Crystal & Space group & Method & Result \\
\hline
Ba$_{4}$Hf$_{3}$ZrO$_{12}$ & P4/mmm & ML-DFT-HSE06 & ion-clamped dielectric constant 4.1 \\
Ba$_{3}$Ca$_{3}$Y$_{4}$Ti$_{6}$O$_{24}$ & P-1 & ML-DFT-r2SCAN & ion-clamped dielectric constant 4.9 \\
Na$_{3}$VO$_{4}$ & I-42m & ML-DFT-r2SCAN & electronic contribution to the dielectric constant from r2SCAN 2.6 \\
Ba$_{3}$Mn$_{4}$VP$_{12}$O$_{39}$ & Cc & ML-DFT-HSE06 & ion-clamped dielectric constant 2.8 \\
Co$_{2}$CdSiS$_{4}$ & I-42m & ML-DFT-HSE06 & ion-clamped dielectric constant 6.5 \\
Sr$_{3}$PbI$_{4}$Cl$_{4}$ & P-1 & ML-DFT-r2SCAN & ion-clamped dielectric constant 3.6 \\
RbPb$_{2}$F$_{5}$ & I4/mcm & ML-DFT-HSE06 & ion-clamped dielectric constant 2.8 \\
YMg$_{12}$Zn$_{3}$SbSe$_{18}$ & R3m & ML-r²SCAN and r²SCAN+rVV10 & ion-clamped dielectric constant 5.5 \\
CuCrO$_{2}$ & C2/m & ML-DFT-HSE06 & ion-clamped dielectric constant 5.5 \\
CuMn$_{2}$(AsO$_{4}$)$_{2}$ & P-1 & ML-DFT-HSE06 & ion-clamped dielectric constant 3.4 \\
BiCd$_{3}$GaO$_{6}$ & P-1 & ML-DFT-PBEsol & ion-clamped dielectric constant 5.9 \\
NaP$_{7}$ & P1 & ML-HSE06+D3 & ion-clamped dielectric constant 7.4 \\
NbTlClOF$_{3}$ & P-1 & ML-DFT-HSE06 & ion-clamped dielectric constant 3.2 \\
YScFe$_{2}$Se$_{6}$ & P-1 & ML-DFT-HSE06 & ion-clamped dielectric constant 9 \\
SnSr$_{2}$MnSe$_{4}$ & Cmcm & ML-DFT-HSE06 & ion-clamped dielectric constant 6.4 \\
KAg$_{2}$PS$_{4}$ & I-42m & ML-DFT-r2SCAN & ion-clamped dielectric constant 5.4 \\